# Neural-network predictions for possibly hypothetical materials

ML-r2SCAN, without spin-orbit coupling, over all directions gives BaAl₂O₄ (P1, #1) an electron effective mass m* of 0.45 m_e.

ML-r2SCAN+rVV10 predicts that HfRu(110) on top of SrCuAs(0001), lattice match 2 (remark: this method failed a lab check) has a work of separation of 1.27 J/m².

ML-r²SCAN predicts that the CdRu–a-Al₂O₃ interface (remark: a learned potential made the glass; this method failed a lab check) has an effective work function (EWF) of 3.88 eV.

ML-r2SCAN+U gives Zn₃NiFe₈O₁₆ (P-4m2, #115) (remark: without LO-TO splitting) a highest optical phonon frequency at Γ of 670 cm⁻¹.